Estimates, from a fitted model

Table. ML-estimated average volume per atom [Å³].
CuAgH6C6Sb4 is 15.80
CdTe2B4H10 is 13.61
YNi4B3O10 is 9.55
Tl2CdSnSe4 is 27.9
Bi2Hg3Se2Cl8 is 27.3
Na4Zn3P4H18S24 is 18.09
Ag3Zr3Te11 is 28.6
Be3AsN is 9.93
As3GeRb5 is 35.2
AlBe is 12.26
CsY2RbS4 (#63) is 27.9
Te4H16Pb3C3N2O14 is 12.49
Cu0.69Mn0.31SeO3 is 13.19
N27H29Si is 8.91
Sr2Dy0.95Tm0.05SbO6 is 14.10
CoSC3O3 is 17.87
HoNiP (#216) is 16.58
Fe0.99Ru0.01 is 11.84
InPd3S4 is 18.31
Ta8W is 17.82
BaEuCu2S2F2 is 18.12
Eu6Co25Se27 is 18.39
Na2MnSb is 25.4
Sm4S6O is 21.0
Eu2Si3Pt2O13 is 12.12
SrCuCd (#62) is 25.2
Rb2SnCl2O4 is 22.0
H5ClOF is 11.03
F is 15.15
Cu0.9N2PPd0.1 is 10.01
Cs4SnCl6 is 37.5
ReTl2Br6 is 30.5